Values estimated by a neural network for real and hypothetical materials.

Within ML-r²SCAN+rVV10, MoPd2 (Cmcm) is found to have a bulk modulus of 241 GPa.
Within ML-DFT-PBEsol, NdFeGe (I41md) is found to have a bulk modulus of 93 GPa.
SrAcGaTiO6 (F-43m) was studied in ML-DFT-r2SCAN, where its bulk modulus equals 190 GPa.
Within ML-r²SCAN+U, Ca2CrTaO6 (P21/m) is found to have a bulk modulus of 182 GPa.